| crystal | space group | system | functional | E_vac − E_VBM [eV] |
|---|---|---|---|---|
| CoFeRh4S8 | F-43m | (210) facet, from the bulk band edges | ML-HSE06 | 6.04 |
| Ga4CON2 | I-42m | (102) facet, from the bulk band edges | ML-HSE06 | 6.19 |